Rough figures, taken from calculations and perturbed at random

When magnesium substituting for silicon paired with the oxygen interstitial in 4H-SiC is calculated with approximate HSE06, the pair binding energy (Mg_Si^{-} + O_i^{0} ⇌ (Mg_Si-O_i)^{-}, energy released on pairing) is 1.57 eV. When gallium substituting for aluminum paired with hafnium substituting for aluminum in corundum (Al2O3) is calculated with approximate HSE06, the pair binding energy (p-type limit, EF = Ev, energy released on pairing) is 0.14 eV. When arsenic substituting for nitrogen paired with boron substituting for gallium in wurtzite GaN (space group P63mc, No. 186) is calculated with approximate HSE06, the pair binding energy (neutral pair from neutral constituents, energy released on pairing) is 0.78 eV. When substitutional platinum paired with the lithium interstitial in diamond cubic Si is calculated with approximate HSE06, the pair binding energy (EF = Ev + Eg/2, energy released on pairing) is 0.43 eV.